formula & theory & remark & conduction-band offset (second layer minus the first layer) [eV] \\
\hline
junction between Zn$_{0.8125}$Mg$_{0.1875}$O and In$_{0.25}$Al$_{0.125}$Ga$_{0.625}$N, strained to Cd$_{0.1875}$Zn$_{0.8125}$O (0001) & ML-HSE06 with spin–orbit coupling & this method failed a lab check & -0.39 \\
junction between cadmium selenide and aluminum antimonide, strained to GaSb (001) & ML-HSE06 with spin–orbit coupling & this method failed a lab check & 1.29 \\
junction between GaAs$_{0.125}$P$_{0.625}$Sb$_{0.25}$ and Al$_{0.1875}$Ga$_{0.8125}$As$_{0.875}$P$_{0.125}$, strained to GaAs (001) & ML-HSE06 with spin–orbit coupling & this method failed a lab check & -0.13 \\
junction between Ga$_{0.6875}$Al$_{0.3125}$P and indium phosphide, strained to GaP (001) & ML-HSE06 with spin–orbit coupling & this method failed a lab check & -0.37 \\